Surrogate-model predictions

Pnma Ir2Si(010)/Pm-3n W(100) by estimated r2SCAN+rVV10 -> ideal work of separation 5.7 J/m²
CrB-structured TaB(101)/Sr(111) interface by estimated r2SCAN+rVV10 (remark: this method has passed no lab check, and failed one on pairs that react) -> ideal work of separation 1.9 J/m²
Pm-3m HfRu(111)/Cmcm Nb2B3(111) by estimated r2SCAN+rVV10 -> ideal work of separation 4.2 J/m²
Pm-3m Ba3SnO(111)/Pnma Co2Si(100) by estimated r2SCAN+rVV10 -> ideal work of separation 2.5 J/m²
Pmn2_1 TaIrTe4(001)/Fm-3m Co2FeAl(110) by estimated r2SCAN+rVV10 -> ideal work of separation 1.3 J/m²
R-3 Mo3Te4(01-12)/Fd-3m Y2Ti2O7(110) by estimated r2SCAN+rVV10 (remark: this method failed a lab check: work of separation) -> ideal work of separation 0.6 J/m²
P6_3/mmc PtSb(10-10)/Pmmn Cu3Al(100) by estimated r2SCAN+rVV10 -> ideal work of separation 1.6 J/m²
P-3m1 CaMg2As2(0001)/Pnma GdAlO3(100) by estimated r2SCAN+rVV10 -> ideal work of separation 1.1 J/m²
P6_3/mmc Ru(0001)/I4/m Ti5Se4(100) by estimated r2SCAN+rVV10 -> ideal work of separation 2.1 J/m²
Fm-3m ScS(100) on P63/mmc Sr(10-11) by estimated r2SCAN+rVV10 -> ideal work of separation 0.9 J/m²
R-3m PdCoO2(0001)/Im-3m Mo(110) by estimated r2SCAN+rVV10 -> ideal work of separation 5.8 J/m²
I-4 Zr3Te(101)/I4_1/amd TaBO4(100) by estimated r2SCAN+rVV10 (remark: this method failed a lab check: work of separation) -> ideal work of separation 1.8 J/m²
rhombohedral trifluoride-structured AlF3(10−10)/La(001) interface by estimated r2SCAN+rVV10 (remark: this method failed a lab check: a work of adhesion's change between two substrates) -> ideal work of separation 1.4 J/m²
I4/mcm Zr2Si(101)/Pm-3m HfRu(100) by estimated r2SCAN+rVV10 -> ideal work of separation 4.9 J/m²
Fm-3m Rh(100) on Fm-3m Mg2Si(111) by estimated r2SCAN+rVV10 (remark: this method failed a lab check: work of separation) -> ideal work of separation 3.5 J/m²
P6_3/mmc Er(0001)/P6_3/mcm Ti5Si3(0001) by estimated r2SCAN+rVV10 -> ideal work of separation 3 J/m²
orthorhombic perovskite-structured LaGaO3(100)/Pt(001) interface by estimated r2SCAN+rVV10 (remark: this method failed a lab check: a work of adhesion's change between two substrates) -> ideal work of separation 1.8 J/m²
P6/mmm NbB2(10-11)/C2/m Ni3Sn4(100) by estimated r2SCAN+rVV10 -> ideal work of separation 2.7 J/m²
CuAl2-structured Ni2B(112)/Ta(110) interface by estimated r2SCAN+rVV10 (remark: this method has passed no lab check, and failed one on pairs that react) -> ideal work of separation 5.1 J/m²
I4/m Ti5Te4(100)/Pm-3m YZn(100) by estimated r2SCAN+rVV10 -> ideal work of separation 1.5 J/m²
P6_3/mmc NiAs(10-10)/F-43m CdS(100) by estimated r2SCAN+rVV10 (remark: this method failed a lab check: work of separation) -> ideal work of separation 0.9 J/m²
Pnma NiGe(101) on P-3m1 SnSe2(0001) by estimated r2SCAN+rVV10 (remark: this method failed a lab check: work of separation) -> ideal work of separation 1.2 J/m²
Co2Si-structured Ni2Si(101)/Tl(0001) interface by estimated r2SCAN+rVV10 (remark: this method has passed no lab check, and failed one on pairs that react) -> ideal work of separation 1.7 J/m²
P-3m1 Li2CeP2(0001)/P-6m2 GaSe(0001) by estimated r2SCAN+rVV10 -> ideal work of separation 0.3 J/m²